Estimated by a model fitted to DFT

When C substituting for As complexed with Ba substituting for Ga (C_As–Ba_Ga) in zincblende GaAs (F-43m) is calculated with ML-estimated DFT-HSE06 (remark: shallow levels aren't counted), the trap level Et − Ev (−/2−) is 0.78 eV.
We ran ML-estimated DFT-HSE06 on Li on Al's site next to P on Al's site in α-Al2O3 (R-3c) (remark: shallow levels aren't counted) and found that its trap level Et − Ev (2−/4−) is 6.86 eV.
We ran estimated DFT-HSE06 on interstitial Fe next to interstitial H in h-BN (P63/mmc) (remark: shallow levels aren't counted) and found that its acceptor ionization energy (0/−) is 5.16 eV.
We ran ML-predicted DFT-HSE06 on a Cr interstitial complexed with a Co interstitial (Cr_i–Co_i) in diamond cubic Si (Fd-3m) (remark: shallow levels aren't counted) and found that its trap level Et − Ev (+/0) is 1.14 eV.